These calculated values have been blurred a little, so none is exact.

As for monolayer MgAl2S4 stacked on monolayer ZrNCl, the electron barrier from the lower sheet into the upper with approximate r²SCAN+rVV10 with HSE06 band edges comes out at 2.1 eV.
Approximate HSE06 + SOC puts the electron barrier from the first layer into the second for AlAs/Al0.4375Ga0.5625As on GaAs(001) at about 0.4 eV.
For B_Si at the a-Ti0.50Si0.50/Si interface (wide sample 6, layer 1, site 5, nearest neighbors: 1 Ti, 4 Si), approximate HSE06 + SOC gives the segregation energy from the bulk as -1.09 eV.
The value we adopt for the approximate DFT (r2SCAN) segregation energy (from the interior of In0.25Ga0.75N) of Ga- or In-site Be at the In0.25Ga0.75N-on-GaN(0001) interface (impurity sheet density 2.85×10¹⁴ cm⁻²) is about 0.14 eV.
Next is a vacant N site adjacent to a F substitutional on O in orthorhombic Si2N2O (#36) (remark: F_O–v_N can rearrange into a lower defect; v_N can rearrange into a lower defect), where approximate hybrid DFT (HSE06) puts the binding energy (positive if they attract) (F_O(+1) + v_N(+1) → F_O–v_N(+2)) at -0.6 eV.
In the case of Al on In's site next to Si on In's site in bixbyite In2O3 (Ia-3) (remark: the host may rearrange around Al_In–Si_In(+3)), the transition level below conduction band (+3/+2) from approximate hybrid DFT (HSE06) is 2.08 eV.
Here the transition level above valence band (+2/+1) for La on Hf's site next to Si on Hf's site in HfSiO4 (I41/amd) (remark: the host may rearrange around La_Hf–Si_Hf(+1)) is given by approximate PBE0 as about 0.47 eV.
The approximate hybrid DFT (HSE06) data give the binding energy (positive if they attract) (between neutral defects) for an Y substitutional on Hf adjacent to a La substitutional on Zr in monoclinic ZrHfO4 (#7, ordered mixed crystal) as about 0.3 eV.
Modelling the S-doped a-Ti0.50Si0.50/Si contact (wide sample 6, dopant on Si site 24 in the film, next to 7 Ti + 2 Si) with approximate HSE06 + SOC, one finds that the segregation energy from the bulk is -2.16 eV.
For an Y substitutional on Hf adjacent to a Sr substitutional on Hf in orthorhombic HfO2 (#29) (remark: the host may rearrange around Sr_Hf–Y_Hf(+2); the host may rearrange around Sr_Hf(+2); the host may rearrange around Y_Hf(+1)), the approximate hybrid DFT (HSE06) binding energy (positive if they attract) (Fermi level at the host's own trapped hole's level) is 0.26 eV.
When Ru2B3 on ZnO(000-1) (remark: this method failed its lab check) is treated with approximate r²SCAN with HSE06 band edges, the hole barrier is about 2.28 eV.
For the binding energy (positive if they attract) (between neutral defects) for an Al substitutional on Zr adjacent to an Al substitutional on Zr in monoclinic ZrHfO4 (#7, ordered mixed crystal) (remark: the host may rearrange around Al_Zr–Al_Zr(0)), the approximate hybrid DFT (HSE06) value is 1.2 eV.
Property: transition level below conduction band (-1/-2); system: a vacant B site adjacent to an O substitutional on N in h-BN; approximate hybrid DFT (HSE06) value: 2.20 eV.
The approximate DFT (r2SCAN) number for the lowest energy found relative to the nearest pair (charge 0, 4.7 Å apart) of a Ga-on-As antisite adjacent to an As-on-Ga antisite in GaAs is about 1.47 eV.
For CaCN2(11-20) (R-3m) grown on GdVO4(100) (I41/amd) (remark: 4f levels left out), the conduction offset (film less substrate) at the approximate r²SCAN+rVV10 with HSE06 band edges level of theory is 3.0 eV.
The table lists the approximate DFT (r2SCAN) segregation energy at the deepest site for vanadium in W at 850 K as 0.0 eV.
